Neural-network predictions for materials that may not exist.

## CsU2O6 (space group P4mm)
ML-r²SCAN+U results
shear modulus μ: 52 GPa

## amorphous Mg0.7Ti0.3O1.3 on GaN
ML-r²SCAN with hybrid band edges results
remark: a learned potential made the glass; this method failed a lab check
conduction band discontinuity (Mg0.7Ti0.3O1.3 minus GaN): 1.23 eV

## KRbAl6O4N4 (space group P1)
ML-r²SCAN+rVV10 results
predicted electronic band gap: 3.84 eV

## MoSi-terminated A15-type trimolybdenum silicide (001) covered by thallium(0001)
ML-r²SCAN+rVV10 results
remark: this method failed a lab check
interfacial work of separation: 1.80 J m⁻²